Properties predicted by machine learning for known or invented materials:

Ni4Rh5 (space group I4/mmm) | ML-r²SCAN | ΔEf: 0.05 eV/atom
orthorhombic Ge₃Te₂Se₆ (space group Cccm) | ML-r2SCAN+rVV10 | ΔEf: -0.15 eV/atom
monoclinic Ge₂TeS₃ (space group Cm) | ML-r2SCAN+rVV10 | ΔEf: -0.26 eV/atom
monoclinic ZnPd₂Au₂ (space group C2/m) | ML-r²SCAN | ΔEf: -0.27 eV/atom
monoclinic Y₃K₄Ge₂Te₈ (space group C2/m) | ML-r²SCAN | ΔEf: -1.25 eV/atom
orthorhombic Co₆TaB₅ (space group Cmmm) | ML-r²SCAN | ΔEf: -0.28 eV/atom
trigonal MnMgAsO₆ (space group P3̄1c) | ML-r2SCAN+U | ΔEf: -1.78 eV/atom
hexagonal SiBe₂ (space group P6/mmm) | ML-r²SCAN | ΔEf: 0.26 eV/atom
triclinic Sr₈Cu₁₅LiSi₈Se₂₄S₈ (space group P1) | ML-r2SCANh | ΔEf: -1.01 eV/atom
monoclinic Rh₁₀PtSr₃O₂₀ (space group C2/m) | ML-r²SCAN | ΔEf: -1.30 eV/atom
Ta6MnGa (space group Pm-3) | ML-r²SCAN | ΔEf: -0.10 eV/atom
hexagonal SnRuDy (space group P6̄2m) | ML-r2SCAN+rVV10 | ΔEf: -0.61 eV/atom
trigonal CsNa₂ScP₂O₈ (space group P3̄m1) | ML-r²SCAN | ΔEf: -2.76 eV/atom
triclinic Cd₂ZnBeLi₁₀As₆ (space group P1̄) | ML-r²SCAN | ΔEf: -0.66 eV/atom
orthorhombic Bi₂ZnAl₂Te₃Se₄ (space group Pnma) | ML-r²SCAN | ΔEf: -0.59 eV/atom
orthorhombic ZrMg₂Sc (space group Pnnn) | ML-r²SCAN | ΔEf: 0.01 eV/atom